Compound & Space group & Theory & Remark & Result \\
\hline
Ni(111)–Ti-terminated Ti₂AlC(0001) (211 MAX type) interface & - & ML-r2SCAN+rVV10 & this method failed a lab check & work of separation 5.44 J m-2 \\
film of P3₁21 GeO₂(101̄1) on P3̄m1 CaZn₂P₂(0001) & - & ML-r2SCAN+rVV10 & this method failed a lab check & work of separation 1.29 J m-2 \\
largely disordered LaRu deposited on a-HfO₂ & - & ML-r²SCAN & a learned potential made the glass & work of separation with slabs frozen at the interface geometry 3.39 J m-2 \\
CaY2Mn6CuAg2 & P4/mmm & ML-r²SCAN & - & shear modulus G 36.0 GPa \\